Within an ML model of a learned potential, amorphous As70Al27Ti3 oxynitride with 9% N is found to have a mass density of 3.54 g/cc.